Predictions of a model fitted to DFT for possibly hypothetical materials (not simulated directly):

compound  symmetry  case  theory  remark  acceptor level (0/−1) above Ev [eV]
Sr3WN4  Pmn21  interstitial N  ML-DD-RSH-CAM  further charges may be stable  2.54
β-ZnC₂O₄  -  Cl substituting for O  ML-DD-RSH-CAM  further charges may be stable  6.27
Sr6Pd5O15  C2  interstitial H  ML-DD-RSH-CAM  further charges may be stable  2.62
CsGePt₂S₄  #4  P substituting for S  ML-HSE06  further charges may be stable  1.06
ZnSnF₆  #148  Si substituting for Sn  ML-r2SCAN with HSE06 band edges  further charges may be stable  6.34
AgPCdSiTe4  I-4  Li on Cd's site  ML-r2SCAN+rVV10 with HSE06 band edges  further charges may be stable  0.05
ordered Hf₀.₇₅Ti₀.₂₅O₂  #1  Nb substituting for Ti  ML-HSE06  further charges may be stable  4.32
BaGaSnH  P3m1  Sb on Sn's site  ML-r2SCAN with HSE06 band edges  further charges may be stable  0.93
Bi₇GaV₂₄O₇₂  #5  Sn substituting for Bi  ML-HSE06  further charges may be stable  2.33
LiAsF₆  #148  interstitial H atom  ML-r2SCAN with HSE06 band edges  further charges may be stable  6.13
Ba₄CrGeS₈  #26  F substituting for S  ML-HSE06  further charges may be stable  1.47
ordered ZnTe₀.₂₅Se₀.₇₅  #215  Cr substituting for Zn  ML-r2SCAN+rVV10 with HSE06 band edges  further charges may be stable  1.77
LaCuO₂  #194  O vacancy defect  ML-r2SCAN with HSE06 band edges  further charges may be stable  3.19
NaCa₃VN₄  #2  Na-on-Ca antisite  ML-DD-RSH-CAM  further charges may be stable  0.84
CdGa4As4Se  R3m  As vacancy  ML-r2SCAN+rVV10 with HSE06 band edges  further charges may be stable  0.83
BaHf(BO3)2  R-3c  Cu on Hf's site  ML-HSE06  further charges may be stable  1.12
Rb₅SiAs₃  #62  Mg substituting for Si  ML-r2SCAN with HSE06 band edges  further charges may be stable  0.67
C₁₆H₆O₈Pb₂  #12  N substituting for O  ML-r2SCAN+rVV10 with HSE06 band edges  further charges may be stable  1.49
ordered AgGaSe₀.₅S₁.₅  #5  Zn substituting for Ga  ML-DD-RSH-CAM  further charges may be stable  0.24
Y₃AlThGe₃O₁₄  #166  O vacancy defect  ML-r2SCAN+rVV10 with HSE06 band edges  further charges may be stable  5.15
MgSi₇C₇  #156  Si vacancy defect  ML-r2SCAN with HSE06 band edges  further charges may be stable  1.06
ordered GaSb₀.₂As₀.₈  #36  Sb-on-As antisite  ML-HSE06  further charges may be stable  1.30
BaPdTe  I41md  interstitial H  ML-HSE06  further charges may be stable  0.31
Ca3WN4  Pnma  V on Ca's site  ML-r2SCAN+rVV10 with HSE06 band edges  further charges may be stable  3.21